Neural-network predictions for possibly hypothetical materials

Ba₇Zn₇B₂S₇O₁₀ (P1̄); ML-HSE06; ε∞ 4.1